Formula  Method  Remark  Work of separation [J/m²]
Fm-3m Na2Se(110) on F-43m InP(111)B  ML-r2SCAN+rVV10  this method failed a lab check  0.77
Ir2P(100) on top of TaB2(10-12)  ML-r2SCAN+rVV10  this method failed a lab check  5.88